Estimates, from a fitted model

# ML-estimated conduction-band effective mass [m₀]; ML-estimated highest phonon frequency [cm⁻¹]; ML-estimated formation energy [eV/atom]; ML-estimated Debye temperature [K]; ML-estimated polycrystalline bulk modulus [GPa]
Pb$_{0.34}$Sn$_{0.66}$Se 0.074 62.5 -0.45 194 51
Ga$_5$AgS$_8$ 0.26 404 -0.85 287 48.5
BiSeCl (bismuth selenide chloride) 0.38 227 -0.67 149 30.0
CuGa$_{0.1}$In$_{0.9}$Se$_2$ 0.08 229 -0.52 226 57
AlSb0.25As0.75 0.34 376 -0.49 360 70
LaTeBr 0.65 174 -2.01 201 44.3
Yb$_6$PrTi$_6$NbO$_{25}$ 21 809 -3.54 503 188
Sr$_2$MgGaAs$_3$ 0.33 292 -1.00 278 47.5